Rough figures, taken from calculations and perturbed at random.

For substitutional B on the Ge site at the GaAs/Ge(110) interface (areal density 1.46 × 10¹⁴ cm⁻²), approximate hybrid DFT (HSE06) gives the solute segregation energy ΔE_seg referenced to a bulk-like site in Ge as about 0.1 eV.
Going by approximate DFT (r2SCAN), the impurity segregation energy (interface minus bulk GaN) for Fe in place of Al or Ga at the interface of AlN on GaN(0001) (2.85×10¹⁴ per cm²) should be about -0.08 eV.
As for substitutional Ga on the Al or In site at the In0.5Al0.5As/InP(001) heterointerface (areal density 0.72 × 10¹⁴ cm⁻²), the impurity segregation energy (interface minus bulk In0.5Al0.5As) with approximate DFT (r2SCAN) comes out at -0.1 eV.
For Sb in place of Ge or Si at the interface of Si0.5Ge0.5 on Si(001) (0.84×10¹⁴ per cm²) (remark: the alloy is an ordered stand-in), the approximate DFT (r2SCAN) impurity segregation energy (interface minus bulk Si0.5Ge0.5) is about -0.14 eV.
The approximate hybrid DFT (HSE06) prediction for the impurity segregation energy (interface minus bulk GaN) of Mg in place of Al or Ga at the interface of Al0.25Ga0.75N on GaN(0001) (2.85×10¹⁴ per cm²) is 0.01 eV.
The approximate DFT (r2SCAN) prediction for the impurity segregation energy (interface minus bulk GaAs) of substitutional Mn on the Ga or In site at the In0.25Ga0.75As/GaAs(001) heterointerface (areal density 1.56 × 10¹⁴ cm⁻²) is about -0.24 eV.
The impurity segregation energy (interface minus bulk AlN) obtained with approximate hybrid DFT (HSE06) for In in place of Al or Ga at the interface of AlN on GaN(0001) (2.85×10¹⁴ per cm²) is about -0.09 eV.
In this work, the solute segregation energy ΔE_seg referenced to a bulk-like site in Si for In incorporated on Ge or Si sites at the boundary between the Si0.75Ge0.25 layer and the underlying Si(001) (areal density 1.69 × 10¹⁴ cm⁻²) (remark: the alloy is an ordered stand-in) at the approximate hybrid DFT (HSE06) level is -0.2 eV.
The predicted solute segregation energy ΔE_seg referenced to a bulk-like site in Si for Te in place of Ge or Si at the interface of Si0.5Ge0.5 on Si(110) (1.19×10¹⁴ per cm²) (remark: the alloy is an ordered stand-in), using approximate hybrid DFT (HSE06), is about 0.01 eV.
